These calculated values have been blurred a little, so none is exact

Task: estimate the approximate HSE06 result for the nearest-neighbour pair of substitutional Si on the Hf site and the N-on-O substitution in monoclinic HfO2.
Answer: ε(+3/+2) above the valence band maximum 1.95 eV

Q: What does approximate HSE06 give for a vacant Si site beside a vacancy on the C site in 4H-SiC (space group P63mc)?
A: The transition level for -2/-3 relative to the VBM is 2.72 eV.

Q: What does approximate r2SCAN give for Cr interstitial, q = +1 in Si (space group Fd-3m) (diamond-cubic, unpaired electrons: 5)?
A: The kinetic barrier to long-range diffusion (in all three dimensions) is 0.86 eV.

Q: What does approximate r2SCAN give for the +1 state of Cl interstitial in GeO2 (space group P3121) (α-quartz)?
A: The activation energy for migration (along [0 0 1]) is 1.14 eV.

Task: estimate the approximate HSE06 result for O on N's site next to interstitial H in w-AlN.
Answer: depth of the +2/0 level below the CBM 3.02 eV

Q: What does approximate HSE06 give for the nearest-neighbour configuration of substitutional C on the B site and the Al_B substitutional defect in h-BN (space group P63/mmc) (remark: some electrons of Al_B–C_B(-2) may be the host's own; the host may rearrange around Al_B–C_B(-2); some electrons of Al_B(-2) may be the host's own)?
A: The energy gain upon Al_B(-2) + C_B(0) → Al_B–C_B(-2) is -0.02 eV.